Machine-learning estimates, not calculations

At the ML-predicted r²SCAN+rVV10 level, Fm-3m PbS(110) covered by I4/mmm Ba<sub>2</sub>ZnN<sub>2</sub>(001) shows a work of separation (WoS) of 0.85 J m⁻².
At the ML-predicted r²SCAN+rVV10 level, R-3m Ba<sub>2</sub>PCl(01-12) covered by I4/mmm Sr<sub>4</sub>P<sub>2</sub>O(101) shows a work of separation (WoS) of 0.97 J m⁻².
At the ML-predicted r²SCAN+rVV10 level, R-3c CaCO<sub>3</sub>(0001) covered by P-3m1 Er<sub>2</sub>O<sub>2</sub>Se(0001) shows a work of separation (WoS) of 0.79 J m⁻².
According to ML-predicted r²SCAN+rVV10, Cc Cu<sub>2</sub>GeS<sub>3</sub>(010) covered by Fm-3m InTe(110) (remark: this method failed a lab check: work of separation) has a work of separation (WoS) of 0.67 J m⁻².
At the ML-predicted r²SCAN+rVV10 level, I-42d CuPN2(100) on R-3m TlSbTe2(0001) shows a work of separation (WoS) of 1.01 J m⁻².
According to ML-predicted r²SCAN+rVV10, Fddd TiGe2(010) on P6/mmm ScB2(0001) has a work of separation (WoS) of 3.33 J m⁻².
According to ML-predicted r²SCAN+rVV10, I4/mcm Mo<sub>5</sub>Si<sub>3</sub>(100) covered by P2<sub>1</sub>3 RhSi(100) has a work of separation (WoS) of 4.12 J m⁻².
At the ML-predicted r²SCAN+rVV10 level, P6<sub>3</sub>/mmc V<sub>2</sub>AlC(0001) covered by P-62m Pt<sub>2</sub>Ge(11-21) shows a work of separation (WoS) of 4.83 J m⁻².
At the ML-predicted r²SCAN+rVV10 level, I4/mcm W<sub>5</sub>Si<sub>3</sub>(110) covered by P4/nmm Ta<sub>2</sub>Se(001) shows a work of separation (WoS) of 1.22 J m⁻².
According to ML-predicted r²SCAN+rVV10, Pm-3m TbHg(111) on Pnma GeSe(100) (remark: this method failed a lab check: work of separation) has a work of separation (WoS) of 2.02 J m⁻².
At the ML-predicted r²SCAN+rVV10 level, Fm-3m K<sub>2</sub>SiF<sub>6</sub>(111) covered by Fd-3m Ge(100) shows a work of separation (WoS) of 0.2 J m⁻².
At the ML-predicted r²SCAN+rVV10 level, WSi-terminated W5Si3-structured W<sub>5</sub>Si<sub>3</sub>(110) covered by Ir(111) (remark: this method has passed no lab check, and failed one on pairs that react) shows an interfacial cleavage energy of 5.12 J m⁻².
According to ML-predicted r²SCAN+rVV10, P4<sub>2</sub>/mnm SnO<sub>2</sub>(100) covered by P4<sub>2</sub>/mmc PtS(112) has a work of separation (WoS) of 0.88 J m⁻².
At the ML-predicted r²SCAN+rVV10 level, Fd-3m Pd<sub>13</sub>Te<sub>3</sub>(111) covered by P6<sub>3</sub>/mmc Cd(0001) shows a work of separation (WoS) of 2.68 J m⁻².
According to ML-predicted r²SCAN+rVV10, Cmcm Pd<sub>3</sub>S(001) covered by P4/mbm Hf<sub>3</sub>Ge<sub>2</sub>(100) has a work of separation (WoS) of 3.99 J m⁻².
At the ML-predicted r²SCAN+rVV10 level, Im-3m Ta(110) covered by R32 Ni<sub>3</sub>S<sub>2</sub>(01-12) shows a work of separation (WoS) of 4.05 J m⁻².